a-SiO2/a-HfO2 heterostructure with a ternary oxide interlayer of 75 cation% Lu and 25 cation% Ta | ML-DFT (r2SCAN) (remark: a learned potential made the glass; this method failed a lab check; the HfO2 is largely crystalline) | ΔV_T: -0.140 V
a-SiO2/a-HfO2 heterostructure with a ternary oxide interlayer of 75 cation% Na and 25 cation% P | ML-DFT (r2SCAN) (remark: a learned potential made the glass; this method failed a lab check; the HfO2 is largely crystalline) | ΔV_T: -1.279 V
a-SiO2/a-HfO2 heterostructure with a ternary oxide interlayer of 50 cation% Hg and 50 cation% In | ML-DFT (r2SCAN) (remark: a learned potential made the glass; this method failed a lab check; the HfO2 is largely crystalline) | ΔV_T: -0.528 V
amorphous SiO2/HfO2 with an oxide layer of 75% Sc and 25% Al | ML-DFT (r2SCAN) (remark: a learned potential made the glass; this method failed a lab check; the HfO2 is largely crystalline) | ΔV_T: -0.073 V